trigonal W₈Mo₉Ta₄ [P-31m, trigonal], (0001) slab by ML-RPBE => RPBE-calculated carbon adsorption energy ΔE_C* 1.3 eV
monoclinic TiZr₅N₆ [C2/m, monoclinic], (20-1) slab by an ML model of the study of adsorption in HSE06+D4 (starting from r2SCAN's structures) => E_ads(H) from HSE06+D4 -0.5 eV
NaCl-type ErAs(100) on top of cubic CoSi₂(111) by ML-r2SCAN+rVV10 (remark: this method failed a lab check) => work of separation (WoS) 1.6 J/m2
orthorhombic LiNaKP₇ [P2₁2₁2₁, orthorhombic], V(K) defect, growth conditions giving the lowest defect formation energy by ML-r2SCAN with HSE06 band edges (remark: further charges may be stable) => formation energy ΔE_f with the Fermi level at the center of the bandgap 0.4 eV
amorphous Al52Y42Sc6 oxynitride with 23% N by an ML model of a learned potential => mass density 4.1 g/cm^3
cubic V [P4₁32, cubic], single manganese impurity atom by ML-r2SCAN meta-GGA => heat of solution with respect to the pure elemental solute -0.2 eV
Cu₃Au(111) in contact with Ta₂B(101) by ML-r2SCAN+rVV10 (remark: this method failed a lab check) => interfacial cleavage energy 3.8 J/m2
GaGeSe3 [P-31m], (0001) surface by ML-r2SCAN+rVV10 => ionization potential (IP) 6.0 eV